Surrogate-model predictions

Calculations on orthorhombic HfSi₂(010) with a rhombohedral Y₂C(0001) overlayer with ML-estimated r2SCAN+rVV10 yield an ideal work of separation (W_sep) of 3.46 J/m².

Calculations on F-43m BN(111)A on P21/m TiS3(001) with ML-estimated r2SCAN+rVV10 yield an ideal work of separation (W_sep) of 0.39 J/m².

With ML-estimated r2SCAN+rVV10, we obtain for orthorhombic AlGaN₂(100) [wurtzite (11-20)] with a cubic Laves phase MgCu₂(111) overlayer (remark: this method failed a lab check: work of separation) an ideal work of separation (W_sep) of 1.82 J/m².

With ML-estimated r2SCAN+rVV10, we obtain for cubic SrF₂(110) with a cubic CuI(110) overlayer an ideal work of separation (W_sep) of 0.36 J/m².